Estimated by a model fitted to DFT

hexagonal NbN(10-10) with a tetragonal Zr2Ni(211) overlayer by estimated r2SCAN+rVV10 => work of separation 4.06 J/m²
tetragonal TaAs(103) with a cubic MgAg(110) overlayer by estimated r2SCAN+rVV10 => work of separation 1.63 J/m²
Re(0001)/BeO(11−20) stack by estimated r2SCAN+rVV10 (remark: this method failed a lab check: a work of adhesion's change between two substrates) => work of separation 1.12 J/m²
tetragonal CuAl2(110) with a hexagonal Co(10-10) overlayer by estimated r2SCAN+rVV10 => work of separation 3.95 J/m²
tetragonal PbF4(001) with a monoclinic Co2Al9(001) overlayer by estimated r2SCAN+rVV10 (remark: this method failed a lab check: work of separation) => work of separation 7.53 J/m²
monoclinic SrNb2O6(011) with an orthorhombic AgCu2PS4(010) overlayer by estimated r2SCAN+rVV10 => work of separation 0.56 J/m²
cubic PbF2(111) with an A15 Nb3Te(111) overlayer by estimated r2SCAN+rVV10 (remark: this method failed a lab check: work of separation) => work of separation 2.07 J/m²
B1 CdO(100) with an orthorhombic Cs2P3(111) overlayer by estimated r2SCAN+rVV10 => work of separation 0.42 J/m²
Cmce Ga(111) on I4/mmm Na3PaF8(110) by estimated r2SCAN+rVV10 (remark: this method failed a lab check: work of separation) => work of separation 0.4 J/m²
R-3m NaHF2(11-20) on Pbcm TlF(100) by estimated r2SCAN+rVV10 => work of separation 0.26 J/m²
hexagonal Ru(10-10) with a hexagonal Zr5Ge3(10-10) overlayer by estimated r2SCAN+rVV10 => work of separation 4.84 J/m²
hexagonal Cd(0001) with a cubic Fe3O4(111) overlayer by estimated r2SCAN+rVV10 => work of separation 1.43 J/m²
orthorhombic CaTi2O4(001) with a cubic HfC(100) overlayer by estimated r2SCAN+rVV10 => work of separation 1.28 J/m²
Ta(110)/MoN-terminated MoN(11−20) stack by estimated r2SCAN+rVV10 (remark: this method has passed no lab check, and failed one on pairs that react) => work of separation 4.88 J/m²
hexagonal Mo2GaC(0001) with a tetragonal CrO2(100) overlayer by estimated r2SCAN+rVV10 => work of separation 3.37 J/m²
trigonal SrZn2As2(10-11) with a monoclinic TiO(201) overlayer by estimated r2SCAN+rVV10 (remark: this method failed a lab check: work of separation) => work of separation 1.69 J/m²
P63/mmc InGaO3(11-20) on P4/nmm PrOCl(001) by estimated r2SCAN+rVV10 => work of separation 0.63 J/m²
orthorhombic HfSi(110) with a MgCu2-type HfMo2(110) overlayer by estimated r2SCAN+rVV10 => work of separation 4.61 J/m²
hexagonal BaAgP(10-12) with an orthorhombic PtGe2(010) overlayer by estimated r2SCAN+rVV10 (remark: this method failed a lab check: work of separation) => work of separation 1.45 J/m²
C49 ZrSi2(010) with a face-centered cubic Pb(100) overlayer by estimated r2SCAN+rVV10 => work of separation 1.94 J/m²
trigonal IrGe4(0001) with a hexagonal Ru(10-10) overlayer by estimated r2SCAN+rVV10 => work of separation 3.79 J/m²
cubic Li2S(111) with a t-ZrO2(100) overlayer by estimated r2SCAN+rVV10 => work of separation 1.28 J/m²
hexagonal Hf5Si3(0001) with a hexagonal Be(10-11) overlayer by estimated r2SCAN+rVV10 => work of separation 3.17 J/m²
tetragonal KGa3(112) with a CsCl-type TbMg(100) overlayer by estimated r2SCAN+rVV10 (remark: this method failed a lab check: work of separation) => work of separation 2.19 J/m²
orthorhombic ZrSi(010) with a cubic V3Si(100) overlayer by estimated r2SCAN+rVV10 => work of separation 3.47 J/m²
orthorhombic La2TiO5(001) with a cubic HfW2(110) overlayer by estimated r2SCAN+rVV10 (remark: this method failed a lab check: work of separation) => work of separation 2.31 J/m²
P63/mmc V2AlC(0001) on Fm-3m AgCl(110) by estimated r2SCAN+rVV10 (remark: this method failed a lab check: work of separation) => work of separation 2.54 J/m²
orthorhombic Pb3O4(100) with a monoclinic HgCdO2(100) overlayer by estimated r2SCAN+rVV10 => work of separation 0.76 J/m²
Fm-3m Ag(110) on R-3m Bi2GeTe4(0001) by estimated r2SCAN+rVV10 (remark: this method failed a lab check: work of separation) => work of separation 0.85 J/m²
orthorhombic K2PtS2(001) with a hexagonal Ti2InN(0001) overlayer by estimated r2SCAN+rVV10 (remark: this method failed a lab check: work of separation) => work of separation 0.46 J/m²
hexagonal MoTe2(0001) with a hexagonal NbSi2(0001) overlayer by estimated r2SCAN+rVV10 (remark: this method failed a lab check: work of separation) => work of separation 0.87 J/m²
monoclinic Sr2B2O5(101) with a cubic Sr3SnO(110) overlayer by estimated r2SCAN+rVV10 (remark: this method failed a lab check: work of separation) => work of separation 1.37 J/m²